a-B-Ti-Y-Si-O (cation ratio B:Ti:Y:Si = 52:20:16:12)
functional: ML-r2SCAN+rVV10
remark: a learned potential made the glass
formation energy per atom: -2.98 eV atom⁻¹

a-Hf-W-Nb-O (cation ratio Hf:W:Nb = 52:40:8)
functional: ML-r2SCAN+rVV10
remark: a learned potential made the glass
formation energy per atom: -2.95 eV atom⁻¹

a-La-Al-Zr-O (cation ratio La:Al:Zr = 60:31:9)
functional: ML-r2SCAN+rVV10
remark: a learned potential made the glass
formation energy per atom: -3.58 eV atom⁻¹

a-Zn-Sn-Zr-O (cation ratio Zn:Sn:Zr = 56:29:15)
functional: ML-r2SCAN+rVV10
remark: a learned potential made the glass
formation energy per atom: -2.00 eV atom⁻¹

amorphous Fe8Se67Te25
functional: ML-r2SCAN+rVV10
remark: a learned potential made the glass
formation energy per atom: 0.02 eV atom⁻¹

amorphous Ti19Ag2Si79
functional: ML-r2SCAN+rVV10
remark: a learned potential made the glass
formation energy per atom: 0.01 eV atom⁻¹

amorphous barium-boron-selenium (3 at.% Ba, 52 at.% B and 45 at.% Se)
functional: ML-r2SCAN+rVV10
remark: a learned potential made the glass
formation energy per atom: -0.27 eV atom⁻¹

amorphous Si91Al9 oxynitride with 10% N
functional: ML-r2SCAN+rVV10
remark: a learned potential made the glass
formation energy per atom: -2.74 eV atom⁻¹

amorphous Pt67P15Fe18
functional: ML-r²SCAN
remark: a learned potential made the glass
formation energy per atom: -0.28 eV atom⁻¹

amorphous B83Ir17 oxynitride with 26% N
functional: ML-r2SCAN+rVV10
remark: a learned potential made the glass
formation energy per atom: -1.91 eV atom⁻¹

amorphous silicon-antimony-sulfur (20 at.% Si, 9 at.% Sb and 71 at.% S)
functional: ML-r2SCAN+rVV10
remark: a learned potential made the glass
formation energy per atom: -0.42 eV atom⁻¹

amorphous Hf51H49 at 1.944 g/cm³
functional: ML-r2SCAN+rVV10
remark: a learned potential made the glass
formation energy per atom: -0.35 eV atom⁻¹

amorphous germanium-antimony-sulfur (19 at.% Ge, 18 at.% Sb and 63 at.% S)
functional: ML-r2SCAN+rVV10
remark: a learned potential made the glass
formation energy per atom: -0.25 eV atom⁻¹

amorphous La-doped ZrO2 (14 cation % La)
functional: ML-r2SCAN+rVV10
remark: a learned potential made the glass
formation energy per atom: -3.70 eV atom⁻¹

amorphous Ta-doped ZnO (9 cation % Ta)
functional: ML-r2SCAN+rVV10
remark: a learned potential made the glass
formation energy per atom: -1.77 eV atom⁻¹

a-In-Al-Sn-O (cation ratio In:Al:Sn = 59:29:12)
functional: ML-r2SCAN+rVV10
remark: a learned potential made the glass
formation energy per atom: -2.17 eV atom⁻¹